# Approximate values from a learned model for possibly hypothetical materials (not calculations)

InGaP$_2$ (112) (space group P$\bar{4}$m2, #115); an ML model of the study of adsorption in HSE06+D4 (starting from r²SCAN's structures); adsorption energy of hydrogen from HSE06 with the D4 dispersion correction 0.3 eV
Lu$_2$CuAl$_4$O$_{10}$ (space group P2$_1$/c, #14); ML-r²SCAN; effective mass (holes) 20 m₀
MgAuIn (space group Pnma, #62), interchange of one Au atom and one In atom, charge: 0; ML-r²SCAN; formation energy of a pair of neighbouring anti-site defects 0.8 eV
Ba(110) on a Sr$_2$TiO$_4$(001) substrate; ML-r²SCAN+rVV10 (remark: this method failed a lab check); interface separation energy 0.9 J/m²
RbSc$_4$As$_2$Te$_3$ (0001) (space group P$\bar{6}$m2, #187); ML-r²SCAN; E$_{vac}$ − E$_F$ 1.4 eV
Pb(001) on a CaCO$_3$(10$\bar{1}$4) substrate; ML-r²SCAN+rVV10 with HSE06 band edges; barrier height Φ$_{Bn}$ 3.5 eV
Nb(110) on a CaSnO$_3$(001) substrate; ML-r²SCAN+rVV10 with HSE06 band edges; barrier height Φ$_{Bn}$ 0.1 eV
CaSiN$_2$ (010) (space group Pmc2$_1$, #26); ML-RPBE; H adsorption energy (RPBE) 0.1 eV